Approximate values from a learned model for known or invented materials

| formula | method | remark | hole barrier from the first layer into the second [eV] |
|---|---|---|---|
| In₀.₄₃₇₅Al₀.₅₆₂₅As/AlP₀.₃₁₂₅Sb₀.₆₈₇₅ on InP(001) | ML-HSE06 + SOC | this method failed a lab check | -0.42 |
| In₀.₅₆₂₅Ga₀.₄₃₇₅As/AlAs₀.₆₂₅Sb₀.₃₇₅ on GaP₀.₃₇₅Sb₀.₆₂₅(001) | ML-HSE06 + SOC | this method failed a lab check | 0.11 |